Output of a DFT surrogate for materials that may not exist:

When the Sr-Zn-Sn-Pd compound Sr₂Zn₈Sn₃Pd₃ in P4/mmm, no. 123 is calculated with ML-r2SCAN meta-GGA, the plasma frequency is 4.19 eV. We ran ML-r²SCAN+D3 on amorphous Si–Te (47 at.% Si and 53 at.% Te) (remark: a learned potential made the glass) and found that its formation energy is 0.02 eV/atom. When the (112) surface plane of Ti-Ag-Ga compound Ti₂AgGa in P4/mmm, no. 123 is calculated with ML-r2SCAN meta-GGA, the surface energy is 1.67 J/m2. We ran ML-r2SCAN meta-GGA on the (110) surface of Zn3CoSe4 in I-42m and found that its surface energy is 0.47 J/m2. We ran ML-HSE06+SOC on the interface of GaAs₁₋ₓSbₓ (x = 0.5) with InₓGa₁₋ₓP (x = 0.625), pseudomorphic on GaAs(001) (remark: this method failed a lab check) and found that its hole barrier from the first layer into the second is 1.04 eV. We ran ML-r²SCAN+rVV10 on the Ca-Y-Ga-Bi compound Ca₂YGaBi₆ in Cmm2, no. 35 and found that its formation energy is -0.53 eV/atom. When Cd₃FeO₄ (cadmium iron oxide) in P2₁/m, no. 11 is calculated with ML-r²SCAN+U, the predicted band gap is 0.00 eV. When Fm-3m LiH(100) on I-42d AgGaS2(110) is calculated with ML-r²SCAN+rVV10 with HSE06 band edges, the valence offset (film less substrate) is -0.44 eV. We ran ML-r2SCAN meta-GGA on FeIr on a-ZrO₂ (remark: a learned potential made the glass; this method failed a lab check) and found that its effective work function is 4.61 eV. We ran ML-HSE06+D3 on GaOCl in Pca21 and found that its predicted band gap is 4.54 eV. We ran ML-r2SCAN meta-GGA on Ba₃YB₉O₁₈ in P6₃/m, no. 176 and found that its electron effective mass is 0.60 m_e. When C₁₆H₈Cl₂N₆NiO₄ in P1̄, no. 2 is calculated with ML-r²SCAN+rVV10, the hole mass is 6.3 m_e. We ran ML-r²SCAN+rVV10 on ZnAl₂Te₂Po₂ in Cmce, no. 64 and found that its electron effective mass is 0.236 m_e. We ran ML-r2SCAN meta-GGA on the (112) surface plane of ScNiRu₂C (scandium nickel ruthenium carbide) in P4/mmm, no. 123 and found that its surface energy is 2.27 J/m2. We ran ML-r²SCAN+rVV10 on amorphous Si-Al-Zr-O-N (cation ratio Si:Al:Zr = 50:45:5, N/(N+O) = 0.33) (remark: a learned potential made the glass) and found that its formation energy is -2.41 eV/atom. When K (110) on a Zr-terminated orthorhombic perovskite-type CaZrO₃ (010) substrate is calculated with ML-r²SCAN+rVV10 (remark: this method failed a lab check), the work of separation is 0.59 J/m². When the interface of AgNbO₃ with YInO₃, pseudomorphic on AgNbO₃(001) is calculated with an ML model of a dielectric-dependent hybrid+SOC (remark: this method failed a lab check), the electron barrier from the first layer into the second is 2.03 eV. We ran ML-r2SCAN meta-GGA on Ba₅InReAg₂W in I4/mcm, no. 140 and found that its plasma frequency is 2.13 eV. We ran ML-HSE06+SOC on the interface of InₓAl₁₋ₓAs (x = 0.0625) with CdₓMg₁₋ₓS (x = 0.75), pseudomorphic on GaAs(110) (remark: this method failed a lab check) and found that its electron barrier from the first layer into the second is -0.63 eV. When GaSb (100) with a HfRu (110) overlayer is calculated with ML-r²SCAN+rVV10 with HSE06 band edges (remark: this method failed a lab check), the electron barrier is 0.61 eV. We ran ML-r²SCAN with HSE06 band edges on a Ca₅Si₃ contact to 4H-SiC (0001̄) (remark: this method failed a lab check) and found that its electron barrier is 2.42 eV. We ran ML-r2SCAN meta-GGA on amorphous Fe72B8Ga10Ti10 (remark: a learned potential made the glass) and found that its density is 7.20 g/cm³. We ran ML-r²SCAN with hybrid band edges on the a-Ti₀.₆N₀.₄O₂.₂/GaN interface (remark: a learned potential made the glass; this method failed a lab check) and found that its electron barrier is 0.95 eV. We ran ML-r2SCAN meta-GGA on amorphous SiO2/HfO2 with an oxide layer of 50% La and 50% Sr (remark: a learned potential made the glass; this method failed a lab check; the HfO2 is largely crystalline) and found that its threshold shift is -0.957 V.